According to ML-r2SCAN+U and HSE06, FrFeMo2O8 (space group P-3) has a static ε_r of 8. At the ML-r2SCAN and r2SCAN+rVV10 level, HgCdS2 (space group Cm) shows a static ε_r of 14. At the ML-r2SCAN+U and PBEsol+U level, BaFeO2 (space group R-3m) shows a static ε_r of 20. According to ML-r2SCAN+U and HSE06, huntite-type YSc3(BO3)4 has a static ε_r of 14.